# Surrogate-model predictions for possibly hypothetical materials (not calculations)

ML-r²SCAN gives Pd2Si on ZnO(0001) an interfacial energy per unit area (γ_int) of 0.16 J m⁻². ML-r²SCAN gives the interface between ScRh3 and ZnSe(110) an interfacial energy per unit area (γ_int) of 0.06 J m⁻². ML-r²SCAN gives the interface between ScPd3 and AlGaN2(0001) an interfacial energy per unit area (γ_int) of 1.17 J m⁻². ML-r²SCAN predicts that Zr5Si3 on CdSe(0001) has an interfacial energy per unit area (γ_int) of -0.45 J m⁻². ML-r²SCAN predicts that the interface between Be and diamond(100) has an interfacial energy per unit area (γ_int) of 3.63 J m⁻². ML-r²SCAN gives the interface between IrGe and ZnSe(001) an interfacial energy per unit area (γ_int) of 1.26 J m⁻². ML-r²SCAN gives the interface between ScGa3 and SiGe(110) an interfacial energy per unit area (γ_int) of 0.64 J m⁻². ML-r²SCAN gives the interface between LaSi and InAs(100) an interfacial energy per unit area (γ_int) of -0.82 J m⁻². ML-r²SCAN gives the interface between Sc3In and GaP(110) an interfacial energy per unit area (γ_int) of -1.52 J m⁻². ML-r²SCAN gives the interface between RhGa and Ga2AsSb(001) an interfacial energy per unit area (γ_int) of 0.80 J m⁻². ML-r²SCAN predicts that the interface between La5Si3 and AlAs(001) has an interfacial energy per unit area (γ_int) of -0.88 J m⁻². ML-r²SCAN predicts that the interface between PtTe2 and ZnO(000-1) has an interfacial energy per unit area (γ_int) of 1.12 J m⁻². ML-r²SCAN gives the interface between Lu5Si3 and 3C-SiC(100) an interfacial energy per unit area (γ_int) of 1.92 J m⁻². ML-r²SCAN predicts that LaIr2 on F-terminated diamond(001) has an interfacial energy per unit area (γ_int) of -2.51 J m⁻². ML-r²SCAN predicts that the interface between BaSi6 and Si(110), with segregated B has an interfacial energy per unit area (γ_int) of 0.53 J m⁻². ML-r²SCAN gives Mo3Ge on diamond(110) an interfacial energy per unit area (γ_int) of 4.03 J m⁻². ML-r²SCAN gives Ru2Si on GaN(000-1) an interfacial energy per unit area (γ_int) of 1.91 J m⁻². ML-r²SCAN predicts that the interface between Y3Si5 and ZnO(10-10) has an interfacial energy per unit area (γ_int) of -2.96 J m⁻². ML-r²SCAN predicts that the interface between Pd2Ga and InAlAs2(110) has an interfacial energy per unit area (γ_int) of 0.72 J m⁻². ML-r²SCAN predicts that the interface between ScRh and 4H-SiC(0001) has an interfacial energy per unit area (γ_int) of 1.68 J m⁻². ML-r²SCAN predicts that the interface between Sm and AlN(0001) has an interfacial energy per unit area (γ_int) of 0.49 J m⁻². ML-r²SCAN predicts that the interface between MoNi3 and AlN(10-10) has an interfacial energy per unit area (γ_int) of 2.60 J m⁻². ML-r²SCAN predicts that the interface between HfGa3 and β-Ga2O3(-201) has an interfacial energy per unit area (γ_int) of -0.38 J m⁻². ML-r²SCAN predicts that MgY on diamond(001) has an interfacial energy per unit area (γ_int) of 2.41 J m⁻².